Surrogate-model predictions

Substitutional Nb on the Zn site and Ti on the Zn sublattice on neighbouring sites in crystalline InGaZnO4, with Ga and Zn ordered in rows was studied in surrogate HSE06 (remark: shallow levels aren't counted), where its transition level above valence band (+3/+2) equals 2.87 eV.
The As_O-C_Hf complex in HfZrO4 (Pc) (an ordered alloy) was studied in ML-estimated HSE06 (remark: shallow levels aren't counted), where its +5/+3 thermodynamic level (from VBM) equals 1.91 eV.
Substitutional Nb on the Ge site directly beside substitutional Ge on the O site in rutile GeO2 was studied in surrogate HSE06 (remark: shallow levels aren't counted), where its transition level above valence band (+5/+3) equals 1.19 eV.
Within ML-HSE06, a nearest-neighbor pair of a V_Ti vacancy and S on the O site in anatase TiO2 (I41/amd) (remark: shallow levels aren't counted) is found to have a position of the +4/+3 level above the VBM of 1.97 eV.
Within estimated HSE06, a vacancy on the Si site beside Ni at a Si site in 3C-SiC (remark: shallow levels aren't counted) is found to have a transition level above valence band (0/-1) of 1.03 eV.
A vacancy of O next to a vacancy of Zr in monoclinic ZrO2 was studied in surrogate HSE06 (remark: shallow levels aren't counted), where its transition level above valence band (0/-2) equals 1.61 eV.
A C atom occupying an Al site paired with a P atom occupying an Al site in α-Al2O3 was studied in estimated HSE06 (remark: shallow levels aren't counted), where its -1/-3 ionization level above the VBM equals 5.9 eV.
The C_O substitutional defect as a nearest neighbour of a single Na atom replacing Ga in β-Ga2O3 (C2/m) was studied in ML-HSE06 (remark: shallow levels aren't counted), where its 0/-1 level, VBM-referenced equals 3.39 eV.
Within surrogate HSE06, manganese substituting for aluminum paired with a nitrogen atom at an interstitial site in rhombohedral LaAlO3 (remark: shallow levels aren't counted) is found to have a thermodynamic charge transition level (-2/-3) from the valence band of 4.98 eV.
A nearest-neighbor pair of Sn substituting for B and La at a B site in BN (F-43m) was studied in ML-predicted HSE06 (remark: shallow levels aren't counted), where its +2/+1 level relative to the VBM equals 0.61 eV.
Within ML-HSE06, the Br_O-Si_O complex in m-HfO2 (remark: shallow levels aren't counted) is found to have a +7/+5 level, VBM-referenced of 1.78 eV.
Mg on Si's site next to Zr on Si's site in beta-Si3N4 was studied in ML-estimated HSE06 (remark: shallow levels aren't counted), where its location of ε(0/-1) above the valence band edge equals 0.92 eV.
The Cl_i-Na_i pair in zinc-blende ZnS was studied in surrogate HSE06 (remark: shallow levels aren't counted), where its ε(+1/0) − E_V equals 0.69 eV.
Within ML-estimated HSE06, Cu at an interstitial site next to an empty Si lattice site in diamond cubic Si (remark: shallow levels aren't counted) is found to have a ε(0/-1) − E_V of 0.66 eV.
Within estimated HSE06, the Be_In substitutional defect paired with the V_O defect at nearest-neighbour distance in bixbyite In2O3 (remark: shallow levels aren't counted) is found to have a location of ε(+2/+1) above the valence band edge of 0.52 eV.
The nearest-neighbour pair of the Sr_La substitutional defect and the C_O substitutional defect in hexagonal La2O3 (P-3m1) was studied in ML-predicted HSE06 (remark: shallow levels aren't counted), where its (+3/+1) level measured from the valence band maximum equals 3.05 eV.
Within ML-estimated HSE06, rhenium on the gallium site next to substitutional tantalum on the gallium sublattice in zinc-blende GaAs (remark: shallow levels aren't counted) is found to have a +1/0 charge-state transition energy above the VBM of 0.91 eV.
Within ML-predicted HSE06, a nearest-neighbor pair of a H interstitial and P at a Zn site in B4 ZnO (remark: shallow levels aren't counted) is found to have a transition level above valence band (+2/0) of 2.48 eV.
Within estimated HSE06, substitutional Ti on the Zn sublattice beside a Nb_Zn substitution in cubic ZnTe (remark: shallow levels aren't counted) is found to have a (+2/+1) level measured from the valence band maximum of 0.47 eV.
Within ML-predicted HSE06, the Re_Si substitutional defect and a vacancy on the O sublattice side by side in hafnon, HfSiO4 (remark: shallow levels aren't counted) is found to have a ε(+1/0) − E_V of 4.21 eV.
The Te-on-O substitution paired with substitutional Ag on the Zr site at nearest-neighbour distance in zircon, ZrSiO4 was studied in surrogate HSE06 (remark: shallow levels aren't counted), where its transition level above valence band (0/-1) equals 2.18 eV.
Within ML-predicted HSE06, the Na_Y substitutional defect as a nearest neighbour of an extra Mn atom between lattice sites in cubic Y2O3 (remark: shallow levels aren't counted) is found to have a location of ε(+2/+1) above the valence band edge of 1.29 eV.
Within ML-HSE06, a complex of a lithium atom occupying a molybdenum site and yttrium substituting for molybdenum in molybdenite (MoS2) (P63/mmc) (remark: shallow levels aren't counted) is found to have a -2/-3 thermodynamic level (from VBM) of 1.04 eV.
A complex of substitutional Hf on the Ga sublattice and a Co atom at an interstitial site in wurtzite GaN (P63mc) was studied in estimated HSE06 (remark: shallow levels aren't counted), where its transition level above valence band (+1/0) equals 3.1 eV.